Pd(111) on top of LaPO4(001) (monazite type) | ML-r²SCAN+rVV10 with HSE06 band edges | electron barrier: 3.96 eV
TiN(001) on top of K-ended KMgF3(001) (cubic perovskite type) | ML-r²SCAN+rVV10 with HSE06 band edges | electron barrier: 3.04 eV
Cu3Au(111) on top of Ca-ended CaZrO3(010) (orthorhombic perovskite type) | ML-r²SCAN+rVV10 with HSE06 band edges | electron barrier: 2.28 eV
Pt(111) on top of LiGaO2(010) (β-NaFeO2 type) | ML-r²SCAN+rVV10 with HSE06 band edges | electron barrier: 2.18 eV
CoAl(110) on top of Si2N2O(110) (sinoite type) | ML-r²SCAN+rVV10 with HSE06 band edges | electron barrier: 4.08 eV
Na(110) on top of Y2SiO5(001) (X2 oxyorthosilicate type) | ML-r²SCAN+rVV10 with HSE06 band edges | electron barrier: 1.93 eV
Cu(001) on top of ThO2(110) (fluorite type) | ML-r²SCAN+rVV10 with HSE06 band edges | electron barrier: 3.01 eV
Os(0001) on top of SnO(001) (litharge type) | ML-r²SCAN+rVV10 with HSE06 band edges | electron barrier: -0.11 eV
Li(110) on KBr(110) (rock salt structure) | ML-r²SCAN+rVV10 with HSE06 band edges | electron barrier: 0.85 eV
Fe(110) on top of BaWO4(101) (scheelite type) | ML-r²SCAN+rVV10 with HSE06 band edges | electron barrier: 1.80 eV
Cr(110) on MgCO3(10−14) (calcite structure) | ML-r²SCAN+rVV10 with HSE06 band edges | electron barrier: 2.33 eV
TiAl(101) on top of In2O3(0001) (corundum structure) | ML-r²SCAN+rVV10 with HSE06 band edges | electron barrier: -0.74 eV
Ir(001) on top of TiO2-ended SrTiO3(001) (cubic perovskite type) | ML-r²SCAN+rVV10 with HSE06 band edges | electron barrier: 0.69 eV
Pd(111) on top of ZnF2(110) (rutile type) | ML-r²SCAN+rVV10 with HSE06 band edges | electron barrier: 1.90 eV
Rh(111) on top of Ca-ended CaZrO3(010) (orthorhombic perovskite type) | ML-r²SCAN+rVV10 with HSE06 band edges | electron barrier: 2.37 eV
CuAu(101) on BaO(001) (rock salt structure) | ML-r²SCAN+rVV10 with HSE06 band edges | electron barrier: 1.97 eV